# Surrogate-model predictions for possibly hypothetical materials (not calculations)

We ran ML-DD-RSH-CAM on an O vacancy (V_O) in BaCa2Ge3O9 (space group P-1) (remark: further charges may be stable) and found that its transition level above valence band (0/-1) is 6.75 eV. We ran ML-r2SCAN on Fr2PuF6 (space group P-3m1) (remark: without LO-TO splitting) and found that its highest zone-center phonon frequency is 494 cm-1. When amorphous Si57Ta43 oxide is calculated with ML-r²SCAN with HSE06's shift (remark: a learned potential made the glass; this method failed a lab check), the estimated Tauc gap is 5.16 eV. We ran ML-r2SCAN on a-HfSiO4 covered by crystalline NbHfN2 (remark: a learned potential made the glass; this method failed a lab check) and found that its effective work function is 4.83 eV. We ran ML-r2SCAN on BaCu2HfS4 (space group I222) (300 K) and found that its isotopically pure lattice thermal conductivity is 0.81 W/(m K). When Sn2Y3 (space group P-3m1) is calculated with ML-PBEsol, the bulk modulus is 61 GPa. We ran ML-r2SCAN on a-ZrO2 covered by CdNi (remark: a learned potential made the glass; this method failed a lab check) and found that its effective work function is 3.89 eV. When a-C54N9Si37 (mass density 2.849 g cm⁻³) is calculated with ML-r²SCAN+rVV10 (remark: a learned potential made the glass), the formation energy is 0.19 eV/atom. We ran ML-r2SCAN on a-La0.58Al0.15Si0.14Hf0.13O1.38N0.17 (remark: a learned potential made the glass) and found that its static dielectric constant is 20.1. When HfFeIrSi (space group F-43m) is calculated with ML-r2SCAN, the estimated band gap is 0.00 eV. We ran ML-HSE06+SOC on an In0.25Al0.625Ga0.125As0.625P0.375/Ga0.375Al0.625P heterostructure, (001) orientation, at the in-plane lattice constant of GaAs (remark: this method failed a lab check) and found that its electron barrier from the first layer into the second is -0.34 eV. We ran ML-r²SCAN+rVV10 on a-La2O3-Y2O3-HfO2 (molar ratio 29.4:29.4:41.3) (remark: a learned potential made the glass) and found that its density is 6.64 g/cm³.